Surrogate-model predictions for known or invented materials (not simulated directly)

InBN2 (Pna21), N on the In site (N_{In}); ML-DD-RSH-CAM (remark: further charges may be stable); transition level above valence band (0/-1): 2.26 eV
Ga3ScO6 (Cm), Si substitutional on Sc (Si_{Sc}); ML-HSE (remark: further charges may be stable); transition level above valence band (0/-1): 4.59 eV
Li6NBr3 (Ibca), Cu substitutional on Li (Cu_{Li}); ML-r2SCAN with HSE06 band edges (remark: further charges may be stable); transition level above valence band (0/-1): 3.15 eV
Ba2GeO4 (P21/c), Ga substitutional on Ge (Ga_{Ge}); ML-r2SCAN with HSE06 band edges (remark: further charges may be stable); transition level above valence band (0/-1): 1.43 eV
Mg2ZnO3 (Cmc21), N on O's site; ML-r2SCAN with HSE06 band edges (remark: further charges may be stable); transition level above valence band (0/-1): 2.60 eV
K5HfZrF13 (Cm), K vacancy; ML-r2SCAN+rVV10 with HSE06 band edges (remark: further charges may be stable); transition level above valence band (0/-1): 2.37 eV
VO(PO4) (P4/n), Si on V's site; ML-r2SCAN+rVV10 with HSE06 band edges (remark: further charges may be stable); transition level above valence band (0/-1): 1.43 eV
CdZnS2 (Pna21), interstitial Zn; ML-r2SCAN with HSE06 band edges (remark: further charges may be stable); transition level above valence band (0/-1): 2.88 eV
InCdSbTe (R3m), O substitutional on Sb (O_{Sb}); ML-r2SCAN+rVV10 with HSE06 band edges (remark: further charges may be stable); transition level above valence band (0/-1): 0.74 eV
ScYNa2S4 (P2/m), La substitutional on Na (La_{Na}); ML-HSE (remark: further charges may be stable); transition level above valence band (0/-1): 3.08 eV
GaMg2AgS4 (I-42m), N substitutional on S (N_{S}); ML-HSE (remark: further charges may be stable); transition level above valence band (0/-1): 0.90 eV
Mo4Y3O16F (P-1), Mg substitutional on Y (Mg_{Y}); ML-r2SCAN with HSE06 band edges (remark: further charges may be stable); transition level above valence band (0/-1): 1.31 eV